README: all listed values are machine-learned estimates of what the stated method would give and should not be cited as calculations or measurements. Some random noise has been added.

For a nearest-neighbor Cu(Si)–Mn(i) pair in zinc-blende Si0.5Ge0.5 (F-43m, No. 216, an ordered alloy), we find the ML-estimated HSE06 binding energy (positive if they attract) (between neutral defects) to be 1.96 eV.
As for a nearest-neighbor Sr_Ge–Zr_Ge pair in Ge, the pairing energy (neutral defects, > 0 is attractive) with ML-estimated HSE06 comes out at 2.53 eV.
For the work of separation (relaxed, with the impurity staying on whichever surface gives the lower energy) of an interface holding O at 7.0 atoms per nm² between Os(0001) and δ-MoN-type MoN(10-10) (remark: not checked against measurements), ML-estimated r2SCAN yields 0.8 J m⁻².
ML-estimated HSE06 | a La–Au defect pair (LaGe–AuSi) in zinc blende SiGe (ordered alloy structure) | association energy for neutral pair from neutral constituents (positive means attraction) | about 1.48 eV
The short answer is that the ML-estimated r2SCAN relaxed work of separation (impurity left on the energetically preferred surface) for the Rh(111)/FeSi-type CoSi(001) stack with a sheet density of 7.3e14 Cr atoms per cm² between the layers (remark: not checked against measurements) is about 3.77 J m⁻².
Note on Cl substituting for O paired with the O vacancy in tetragonal GeO2: binding energy (neutral defects, energy cost of separating the pair) with ML-estimated HSE06 is -0.22 eV.
ML-estimated r2SCAN | the VN/Si(111) interface with one Ru atom in an interstitial position (remark: an idealized interface) | interfacial dopant segregation energy | about 0.0 eV
For a system consisting of rhombohedral perovskite-type LaAlO3(11-20) coated with W(110), with 1.2e15 B atoms per square centimetre at the boundary (remark: this method failed a lab check: a work of adhesion's change between two substrates), the ML-estimated r2SCAN+rVV10 work of separation after relaxation is 2.0 J m⁻².
The relaxed work of separation (impurity left on the energetically preferred surface) for an overlayer of Pt(111) on Ga-terminated 211 MAX-type Ti2GaC(0001) with 12.3 C atoms per square nanometre at the buried interface (remark: not checked against measurements), according to ML-estimated r2SCAN, is 1.5 J m⁻².
Question: For interstitial Mo held at the vacancy-centred Ge4V cluster in elemental silicon-I, what is the trap binding energy (last interstitial only, all species neutral, positive if trapped) in ML-estimated HSE06? Answer: about 2.6 eV.
For Mg on B's site next to interstitial Sc in cubic BAs (F-43m), the ML-estimated HSE06 E_b (positive = bound) for neutral defects is about 2.77 eV.
For a H-on-Si substitution neighboring N at an interstitial site in zinc-blende SiGe (ordered alloy), we find the ML-estimated HSE06 association energy (neutral pair from neutral constituents, positive if bound) to be 2.44 eV.
In the case of Au at an interstitial site at the interface of Si(001) with an overlayer of Co (remark: an idealized interface), the bulk-to-interface segregation energy from ML-estimated r2SCAN is -2.0 eV.
The ML-estimated HSE06 functional places the E_bind (neutral pair from neutral constituents, isolated defects minus complex) for Sn on Ce's site next to interstitial Ti in ceria (CeO2) (Fm-3m) at about 2.1 eV.
In ML-estimated r2SCAN+rVV10, the relaxed work of separation (impurity left on the energetically preferred surface) associated with a film of Ce(001) on anti-CdI2-type Ta2C(01-12) with Cl at a dose of 1.8e14 cm^-2 at the interface (remark: this method has passed no lab check, and failed one on pairs that react) is 3.1 J m⁻².
